Read every value below as a machine-learned estimate of what the stated method would give, not as a calculation or measurement. Some random noise has been added.

For the association energy (isolated defects minus complex) for neutral defects of the Ca_La-Ge_La associate in rhombohedral LaAlO3 (R-3c, no. 167), estimated HSE yields 3.6 eV.
Based on estimated HSE, the association energy for neutral defects (isolated defects minus complex) for a Be–As defect pair (Be_{Ge}–As_{Ge}) in tetragonal GeO2 is estimated at about 3.8 eV.
As for a vacancy of Sn next to interstitial Zr in alpha-SnO (P4/nmm), the E$_{bind}$ for neutral pair from neutral constituents (energy cost of separating the pair) with estimated HSE comes out at about 3.5 eV.
The binding energy E<sub>b</sub> (positive means attraction) for neutral defects obtained with estimated HSE for a Cu<sub>La</sub>-Re<sub>La</sub> pair in hexagonal lanthanum sesquioxide is 1.3 eV.
For the binding energy (neutral pair from neutral constituents, energy cost of separating the pair) of the (Wᵢ + Wᵢ) complex in wurtzite beryllium oxide, estimated HSE yields 1.0 eV.
Estimated HSE predicts the binding energy (positive if they attract) (between neutral defects) for N on P's site next to interstitial Fe in zinc-blende GaP (F-43m) to be 0.7 eV.
